Machine-learning estimates, not calculations

{"compound": "Fm-3m TaC (100)/P3121 BeF2 (10-11)", "method": "surrogate r2SCAN+rVV10", "remark": "this method failed a lab check: work of separation", "ideal work of separation [J m-2]": 0.9}
{"compound": "I-4 ZnIn2Se4(100) on Fm-3m AgBr(100)", "method": "surrogate r2SCAN+rVV10", "ideal work of separation [J m-2]": 0.35}
{"compound": "Pmmn RuB2 (100)/F-43m ZnSe (111)A", "method": "surrogate r2SCAN+rVV10", "remark": "this method failed a lab check: work of separation", "ideal work of separation [J m-2]": 1.18}
{"compound": "R-3m B13C2 (0001)/Pm-3m SmRh (111)", "method": "surrogate r2SCAN+rVV10", "ideal work of separation [J m-2]": 3.7}
{"compound": "P42/mnm MoO2 (100)/R-3c Ni3C (01-12)", "method": "surrogate r2SCAN+rVV10", "ideal work of separation [J m-2]": 1.88}
{"compound": "Pm-3n Cr3Si (110)/R-3m Y2C (10-14)", "method": "surrogate r2SCAN+rVV10", "ideal work of separation [J m-2]": 3.75}
{"compound": "Pm-3m NbIr3 (111)/Pm-3n V3Si (100)", "method": "surrogate r2SCAN+rVV10", "ideal work of separation [J m-2]": 5.37}
{"compound": "Fm-3m Al(100) on I4/mmm RbAgO(110)", "method": "surrogate r2SCAN+rVV10", "remark": "this method failed a lab check: work of separation", "ideal work of separation [J m-2]": 1.09}
{"compound": "Pnma TcP3 (100)/Fddd BaAu2P4 (001)", "method": "surrogate r2SCAN+rVV10", "ideal work of separation [J m-2]": 1.54}
{"compound": "Im-3m W (110)/Pnma ZrGe (110)", "method": "surrogate r2SCAN+rVV10", "ideal work of separation [J m-2]": 3.78}
{"compound": "F-43m InSb (111)A/P63/mmc BaAgP (0001)", "method": "surrogate r2SCAN+rVV10", "ideal work of separation [J m-2]": 0.86}
{"compound": "Pna21 BeSiN2 (010)/P63/mmc InSe (0001)", "method": "surrogate r2SCAN+rVV10", "ideal work of separation [J m-2]": 0.38}